compound & space group & case & theory & remark & result \\
\hline
SnAlGaMgN$_{4}$ & #114 & - & ML-r2SCAN & - & bulk modulus 166 GPa \\
RuFeTi$_{2}$ & #219 & (331) slab & ML-r2SCAN & - & work function Φ 3.93 eV \\
TaZrN$_{3}$ & #148 & - & ML-HSE06+D3 & - & predicted electronic band gap 2.75 eV \\
Ga6FeH8C6N2 & P21/m & - & ML-r2SCAN+rVV10 & - & shear modulus μ 21.2 GPa \\
Re$_{3}$AcN$_{6}$ & #182 & neutral vacant nitrogen site, N-rich & ML-r2SCAN & - & formation energy 2.03 eV \\
crystalline ScTa on amorphous Al2O3 & - & - & ML-r2SCAN & a learned potential made the glass & ideal work of separation with unrelaxed surfaces 4.31 J/m2 \\
RuNb$_{4}$Ta$_{3}$ & #123 & - & ML-r2SCAN & - & shear modulus μ 60 GPa \\
K2PaAsO6 & Fm-3m & - & ML-HSE06 & - & predicted electronic band gap 4.50 eV \\